Estimates only: a machine-learned model predicted what each named method would give, and no value below is a calculation or measurement. Some random noise has been added.

For reference, the surrogate HSE binding energy Eb (neutral pair from neutral constituents, > 0 is attractive) for a vacancy on the Al sublattice adjacent to substitutional Ag on the Al site in alpha-alumina (R-3c) is 1.3 eV.
With exchange and correlation described by surrogate HSE, the association energy for neutral defects (positive = bound) for the complex formed by interstitial Pd and interstitial Nb (Pdᵢ–Nbᵢ) in anatase (TiO₂) is 0.56 eV.
In surrogate HSE, the binding energy (positive if they attract) (between neutral defects) associated with the Bᵢ–C_F center in calcium fluoride CaF₂ (Fm3̄m) is 6.4 eV.
This section concerns an interstitial Al atom neighboring Au on the Ti site in antiferrodistortive SrTiO3, whose binding energy (positive if they attract) (between neutral defects) in surrogate HSE is about 6.2 eV.
Surrogate HSE | the complex formed by substitutional Ge on the Cd site and substitutional Hf on the Cd site (Ge_Cd–Hf_Cd) in zinc-blende cadmium(II) telluride (F-43m) | pair binding energy for neutral pair from neutral constituents (isolated defects minus complex) | 1.01 eV
For reference, the surrogate HSE pair binding energy for neutral defects (positive means attraction) for the (F_O–H_O) defect complex in hafnon (hafnium(IV) silicate) is 3.1 eV.
Applied to Sr on Sn's site next to W on Sn's site in alpha-SnO (P4/nmm), surrogate HSE gives the pair binding energy (neutral defects, energy released on pairing) as about 0.6 eV.
Next is a sulfur-for-oxygen substitution neighboring sodium at an interstitial site (S$_{O}$–Na$_{i}$) in cubic yttria, where surrogate HSE puts the E$_b$ for neutral defects (energy cost of separating the pair) at about 0.3 eV.
Surrogate HSE puts the pair binding energy (positive if bound) for neutral pair from neutral constituents for a complex of an interstitial Sc atom and a Se-for-O substitution in ordered Hf$_{0.5}$Zr$_{0.5}$O$_{2}$ (Pc, No. 7, alloy in an ordered configuration) at about 0.35 eV.
Here the binding energy (positive if they attract) (between neutral defects) for a Co–Sb defect pair (Co_Al–Sb_O) in θ-aluminum oxide (#12) is given by surrogate HSE as 1.05 eV.
The surrogate HSE value of the binding energy (positive if bound) for neutral defects for interstitial Mo next to interstitial vanadium in α-Al2O3 (R-3c) is -0.06 eV.
The surrogate HSE functional places the E_bind for neutral defects (positive if bound) for a Cd–Fe defect pair (Cd_Sr–Fe_Sr) in tetragonal strontium titanium trioxide (I4/mcm) at 0.9 eV.
